Formula & Theory & Valence offset (film less substrate) [eV] \\
\hline
film of loellingite FeAs2(010) on hexagonal ZnS(0001)B [4H polytype], coincidence cell 2 & ML-r²SCAN+rVV10 with HSE06 band edges & 0.94 \\